AlYGe (100) [Cmcm]
functional: ML-DFT (r2SCAN)
E_ads(H) from r2SCAN: -0.48 eV